Surrogate-model predictions for materials that may not exist (not calculations).

ML-r2SCAN+rVV10 with HSE06 band edges predicts that monolayer MoSi2N4 on NbN(100) (remark: this method failed a lab check) has an electron barrier of -0.15 eV. ML-r2SCAN+rVV10 with HSE06 band edges gives the monolayer ZrS2/Ag(111) interface (remark: this method failed a lab check) an electron barrier of 0.29 eV.